Note: every value here is a machine-learned estimate of the named method's result; none was calculated or measured. Some random noise has been added.

If ML-HSE06 is used for an O vacancy complexed with Co replacing Hf in HZO (Pc, #7, chemically ordered alloy), the resulting pair binding energy for neutral defects (> 0 is attractive) is 4.2 eV.
For the niobium–chlorine complex (Nb_Si–Cl_O) in zircon-type HfSiO₄, ML-HSE06 gives the binding energy (positive if they attract) (between neutral defects) as 1.4 eV.
ML-HSE06 predicts the binding energy E<sub>b</sub> (> 0 is attractive) for neutral pair from neutral constituents for a complex of the Ga vacancy and a N interstitial in zinc-blende GaAs to be 2.0 eV.
The ML-HSE06 pairing energy (isolated defects minus complex) for neutral defects for the strontium–nitrogen complex (SrAl–NO) in rhombohedral lanthanum aluminate is about 0.0 eV.
For the N_P–Zrᵢ pair in 3C-GaP, we find the ML-HSE06 E_bind (neutral defects, energy released on pairing) to be 0.8 eV.
As for the Li-on-W substitution directly beside the P-on-Se substitution in 1L WSe2, the defect binding energy (pair and separate parts all uncharged, positive means bound) with ML-HSE06 comes out at 0.6 eV.
For a defect pair of Si incorporated on the S sublattice and H incorporated on the S sublattice (Si$_{S}$–H$_{S}$) in tungstenite (WS$_{2}$) (P6$_{3}$/mmc), ML-HSE06 gives the association energy (isolated defects minus complex) for neutral pair from neutral constituents as 0.4 eV.
Applied to a defect pair of oxygen substituting for arsenic and a copper interstitial (O_As–Cu_i) in zincblende GaAs, ML-HSE06 gives the pair binding energy for neutral pair from neutral constituents (energy released on pairing) as about 0.2 eV.
We report the ML-HSE06 association energy for neutral pair from neutral constituents (> 0 is attractive) for an O–Ti defect pair ($\mathrm{O_{i}}$–$\mathrm{Ti_{i}}$) in 2H-tungsten diselenide as 2.7 eV.
If ML-HSE06 is used for one Au atom adsorbed on the sheet directly beside an extra N atom on the monolayer in 1L MoSe2, the resulting association energy (energy released on pairing, with all species neutral) is -0.2 eV.
For the Bi-Ag pair (Bi<sub>Ga</sub>–Ag<sub>Ga</sub>) in CuAu-I ordered In<sub>0.5</sub>Ga<sub>0.5</sub>As (P-4m2, no. 115, an ordered alloy), the binding energy (positive if they attract) (between neutral defects) at the ML-HSE06 level of theory is about 1.30 eV.
With exchange and correlation described by ML-HSE06, the association energy (positive means attraction) for neutral defects for Br at the N position next to Nb at the B position (Br_N–Nb_B) in zinc-blende boron nitride is about -0.37 eV.
What does ML-HSE06 give for the binding energy for neutral defects (positive means attraction) of the tellurium–antimony complex (Te<sub>O</sub>–Sb<sub>Ti</sub>) in rutile titanium dioxide (P4<sub>2</sub>/mnm, No. 136)? 0.0 eV.
We consider the (Mo_Zr–P_O) defect complex in baddeleyite (zirconium dioxide), for which the ML-HSE06 E_bind (> 0 is attractive) for neutral defects is 1.8 eV.
According to ML-HSE06, the Eb for neutral defects (positive = bound) for a tantalum–nitrogen defect pair (Ta(Al)–N(i)) in corundum (aluminum(III) oxide) equals about 6.2 eV.
For reference, the ML-HSE06 association energy for neutral pair from neutral constituents (energy released on pairing) for a Cu–Nb defect pair (Cu_{i}–Nb_{i}) in cubic scandium oxide (Ia-3, #206) is about 0.34 eV.
The ML-HSE06 complex binding energy (neutral defects, energy released on pairing) for the bromine–molybdenum complex (Br_Te–Mo_i) in Te1 Zn1 is -0.1 eV.
